- AlGeO₃ (P3̄1m, No. 162): ML-r2SCAN meta-GGA electronic part of the relative permittivity at the r²SCAN level 3.29
- Ba3CuTa2O9 (C2/m): ML-r²SCAN and HSE06 optical dielectric constant 4.33
- Na₁₆Hf₃Se₁₃S (Cmmm, No. 65): ML-HSE06 hybrid DFT optical dielectric constant 3.78
- CeSnTeS₄O₂ (P2₁, No. 4): ML-HSE06 hybrid DFT optical dielectric constant 7.64
- CaAu₂F₈ (I4̄2m, No. 121): ML-HSE06 hybrid DFT optical dielectric constant 2.40
- In₂ZnNiO₆ (Cm, No. 8): ML-HSE06 hybrid DFT optical dielectric constant 5.70
- LaCoO₃ (Pm3̄m, No. 221): ML-HSE06 hybrid DFT optical dielectric constant 6.48
- BaCeN₂ (P6₃/mmc, No. 194): ML-r2SCAN meta-GGA optical dielectric constant 9.6